Estimated by a model fitted to DFT

formula & functional & remark & work of separation [J/m²] \\
\hline
Fm-3m PbTe(110) on Pnma La2TiO5(001) & ML-r²SCAN+rVV10 & - & 0.65 \\
R-3m CaCN2(11-20) on I41/amd TbAsO4(100) & ML-r²SCAN+rVV10 & - & 0.91 \\
rhombohedral Ni$_3$C (10-14) deposited on cubic PbTe (100) & ML-r²SCAN+rVV10 & this method failed a lab check: work of separation & 1.97 \\
cubic LiGa (100) deposited on cubic ScPtSb (100) & ML-r²SCAN+rVV10 & this method failed a lab check: work of separation & 2.03 \\
Ag(111) on Si-ended Mo5Si3(110) (W5Si3 structure) & ML-r²SCAN+rVV10 & this method has passed no lab check, and failed one on pairs that react & 2.04 \\
I4/mmm In(001) on Fdd2 Ba3P4(110) & ML-r²SCAN+rVV10 & this method failed a lab check: work of separation & 0.78 \\
cubic KMgF$_3$ (100) deposited on tetragonal PrOBr (001) & ML-r²SCAN+rVV10 & - & 0.36 \\
cubic YPt$_3$ (100) deposited on tetragonal In (101) & ML-r²SCAN+rVV10 & - & 3.34 \\